Machine-learning estimates, not calculations

estimated r²SCAN predicts that v_Mg-mediated Fe_Mg diffusion in MgO (magnesium oxide) (q = -1) has a migration barrier of 2.19 eV. estimated HSE gives Si-site Re paired with O-site N in quartz (silica) [P3₂21] a pair binding energy for Fermi level in the middle of the gap (isolated defects minus complex) of 2.49 eV. ML-predicted HSE gives Ti-site W paired with Ti-site Ga in rutile titanium dioxide [P4₂/mnm] a pair binding energy for (Ga_Ti-W_Ti)⁺ from Ga_Ti⁻ + W_Ti²⁺ (isolated defects minus complex) of 0.23 eV. estimated HSE predicts that interstitial Na paired with Ca-site Si in fluorite calcium fluoride (remark: shallow levels aren't counted) has a charge-state transition level (+/−) referenced to the VBM of 7.83 eV. ML-HSE gives interstitial Zr paired with Si-site Na in ZrSiO₄ (zirconium silicate) [I4₁/amd] a pair binding energy for (Na_Si-Zrᵢ)⁻ from Na_Si³⁻ + Zrᵢ²⁺ (isolated defects minus complex) of 3.48 eV. ML-HSE predicts that Be on Zn's site next to Re on Zn's site in ZnTe [F-43m] has a pair binding energy for Fermi level at the conduction band minimum (isolated defects minus complex) of 0.06 eV. ML-predicted HSE gives a missing Si atom paired with Si-site Na in zinc-blende Si₀.₅Ge₀.₅ (ordered alloy structure) a pair binding energy for Fermi level at the conduction band minimum (isolated defects minus complex) of 0.13 eV. ML-predicted HSE gives O-site F paired with Zr-site B in m-zirconia a pair binding energy for (B_Zr-F_O)²⁺ from B_Zr⁺ + F_O⁺ (isolated defects minus complex) of 0.4 eV. estimated HSE gives interstitial Ni paired with Hf-site Ta in monoclinic hafnium oxide [P2₁/c] a pair binding energy for (Ta_Hf-Niᵢ)²⁻ from Ta_Hf⁻ + Niᵢ⁻ (isolated defects minus complex) of 0.43 eV. ML-predicted HSE predicts that a missing Ga atom paired with As-site F in GaAs (gallium arsenide) has a pair binding energy for neutral defects (isolated defects minus complex) of 3.29 eV. ML-estimated HSE gives interstitial Ga paired with interstitial Cu in GaN (gallium nitride) (remark: shallow levels aren't counted) a charge-state transition level (4+/2+) referenced to the VBM of 1.19 eV. estimated HSE gives interstitial Mn paired with Y-site Na in bixbyite yttrium oxide a pair binding energy for (Na_Y-Mnᵢ)⁻ from Na_Y²⁻ + Mnᵢ⁺ (isolated defects minus complex) of 1.12 eV. surrogate HSE gives F on O's site next to In on O's site in bixbyite In2O3 [Ia-3] (remark: shallow levels aren't counted) a charge-state transition level (+/0) referenced to the VBM of 1.87 eV. ML-estimated HSE predicts that interstitial H paired with Zn-site Ba in ZnSe (zinc selenide) has a pair binding energy for neutral defects (isolated defects minus complex) of 0.14 eV. estimated HSE gives Mn on Zn's site next to Na on Zn's site in zinc-blende ZnS [F-43m] a pair binding energy for (Mn_Zn-Na_Zn)⁰ from Mn_Zn⁺ + Na_Zn⁻ (isolated defects minus complex) of 0.62 eV. ML-predicted r²SCAN gives v_Si-mediated Cu_Si diffusion in 4H-silicon carbide (q = -1) a migration barrier of 4.11 eV.